Rough figures, taken from calculations and perturbed at random

monoclinic ZrO2 (space group P21/c), Mg_Zr substitution paired with Y at a Zr site | approximate HSE06 | 0/-1 ionization level above the VBM: 1.2 eV
monoclinic HfO2, extra Li atom between lattice sites and a single S atom replacing O side by side | approximate HSE06 (remark: S_O–Li_i(+7) may not be converged; S_O–Li_i(+5) may not be converged; the host may rearrange around S_O–Li_i(+7); a level of S_O–Li_i may be missing) | thermodynamic charge transition level (+7/+5) from the valence band: 0.29 eV